According to ML-r2SCAN+rVV10 with HSE06 band edges, monolayer PdSe2 on Au(100) (remark: this method failed a lab check) has an electron barrier of 0.80 eV. According to ML-r2SCAN+rVV10 with HSE06 band edges, monolayer WSSe (Se side down) on NbN(100) (remark: this method failed a lab check) has an electron barrier of 0.35 eV. According to ML-r2SCAN+rVV10 with HSE06 band edges, monolayer h-BN on TiN(100) (remark: this method failed a lab check) has an electron barrier of 1.30 eV. According to ML-r2SCAN+rVV10 with HSE06 band edges, monolayer ZrNCl on Co(0001) (remark: this method failed a lab check) has an electron barrier of 0.24 eV. According to ML-r2SCAN+rVV10 with HSE06 band edges, monolayer MoSi₂N₄ contacted by Rh(100) (remark: this method failed a lab check) has an electron barrier of 0.40 eV. At the ML-r2SCAN+rVV10 with HSE06 band edges level, monolayer WSSe (S side down) contacted by CoSi₂(110) (remark: this method failed a lab check) shows an electron barrier of 0.58 eV. According to ML-r2SCAN+rVV10 with HSE06 band edges, monolayer MoSSe (S side down) on AuAl2(111) (remark: this method failed a lab check) has an electron barrier of 0.38 eV. According to ML-r2SCAN+rVV10 with HSE06 band edges, monolayer TiS3 on Ir(111) (remark: this method failed a lab check) has an electron barrier of 0.16 eV. According to ML-r2SCAN+rVV10 with HSE06 band edges, monolayer BiOI contacted by Pt(111) (remark: this method failed a lab check) has an electron barrier of -0.13 eV. At the ML-r2SCAN+rVV10 with HSE06 band edges level, monolayer antimonene contacted by Au(110) (remark: this method failed a lab check) shows an electron barrier of 0.73 eV. According to ML-r2SCAN+rVV10 with HSE06 band edges, monolayer Bi₂Se₃ contacted by VTe₂ (remark: this method failed a lab check) has an electron barrier of -0.43 eV. At the ML-r2SCAN+rVV10 with HSE06 band edges level, monolayer Bi2Se3 on Ta(110) (remark: this method failed a lab check) shows an electron barrier of -0.37 eV. At the ML-r2SCAN+rVV10 with HSE06 band edges level, monolayer HfSe₂ contacted by PdTe₂ (remark: this method failed a lab check) shows an electron barrier of 0.27 eV. At the ML-r2SCAN+rVV10 with HSE06 band edges level, monolayer PtS₂ contacted by Zr(0001) (remark: this method failed a lab check) shows an electron barrier of 1.83 eV. According to ML-r2SCAN+rVV10 with HSE06 band edges, monolayer HfS₂ contacted by Rh(111) (remark: this method failed a lab check) has an electron barrier of 0.55 eV. At the ML-r2SCAN+rVV10 with HSE06 band edges level, monolayer WSSe (Se side down) contacted by Zn(101̄0) (remark: this method failed a lab check) shows an electron barrier of 1.03 eV. At the ML-r2SCAN+rVV10 with HSE06 band edges level, monolayer SnO contacted by Cu(100) (remark: this method failed a lab check) shows an electron barrier of 1.59 eV. At the ML-r2SCAN+rVV10 with HSE06 band edges level, monolayer BiOCl contacted by Nb(100) (remark: this method failed a lab check) shows an electron barrier of -0.59 eV. At the ML-r2SCAN+rVV10 with HSE06 band edges level, monolayer WSi2N4 on VTe2 (remark: this method failed a lab check) shows an electron barrier of 1.78 eV. According to ML-r2SCAN+rVV10 with HSE06 band edges, monolayer BiOBr contacted by NiSi₂(110) (remark: this method failed a lab check) has an electron barrier of -0.19 eV. According to ML-r2SCAN+rVV10 with HSE06 band edges, monolayer ZrS₃ contacted by Ni(111) (remark: this method failed a lab check) has an electron barrier of 0.25 eV. At the ML-r2SCAN+rVV10 with HSE06 band edges level, monolayer GeSe contacted by Zn(101̄0) (remark: this method failed a lab check) shows an electron barrier of 0.85 eV. At the ML-r2SCAN+rVV10 with HSE06 band edges level, monolayer GeS contacted by Pd(100) (remark: this method failed a lab check) shows an electron barrier of 0.99 eV. At the ML-r2SCAN+rVV10 with HSE06 band edges level, monolayer PdS2 on Ta(110) (remark: this method failed a lab check) shows an electron barrier of 1.31 eV. According to ML-r2SCAN+rVV10 with HSE06 band edges, monolayer Bi₂Se₃ contacted by Mg(101̄0) (remark: this method failed a lab check) has an electron barrier of -0.87 eV. According to ML-r2SCAN+rVV10 with HSE06 band edges, monolayer α-In2Se3 (octahedral In down) on CoSi2(110) (remark: this method failed a lab check) has an electron barrier of -0.17 eV. At the ML-r2SCAN+rVV10 with HSE06 band edges level, monolayer SnSe₂ contacted by WSi₂(110) (remark: this method failed a lab check) shows an electron barrier of 0.11 eV. According to ML-r2SCAN+rVV10 with HSE06 band edges, monolayer ZrS₂ contacted by In(101) (remark: this method failed a lab check) has an electron barrier of 0.28 eV. At the ML-r2SCAN+rVV10 with HSE06 band edges level, monolayer HfSe₂ contacted by Ir(111) (remark: this method failed a lab check) shows an electron barrier of 0.43 eV. At the ML-r2SCAN+rVV10 with HSE06 band edges level, monolayer h-BN on PtTe2 (remark: this method failed a lab check) shows an electron barrier of 3.18 eV. At the ML-r2SCAN+rVV10 with HSE06 band edges level, monolayer MoSi2N4 on Ni(111) (remark: this method failed a lab check) shows an electron barrier of 0.23 eV. According to ML-r2SCAN+rVV10 with HSE06 band edges, monolayer PtTe₂ contacted by Y(0001) (remark: this method failed a lab check) has an electron barrier of 0.98 eV.